# A fitted model's guesses (not calculations)

Pt2Ca2Ge (Fdd2) by ML-r2SCAN → predicted E_gap 0.00 eV
Bi2S6O21 (P-1) by ML-r2SCAN → mh* 16.7 mₑ
BeTeO4 (I-4) by ML-r2SCAN (remark: without LO-TO splitting) → highest phonon wavenumber at q = 0 (without LO–TO splitting) 920 cm⁻¹
Hf2Se (P63/mmc) by ML-PBEsol+SOC → electrical resistivity at 300 K 57 micro-ohm cm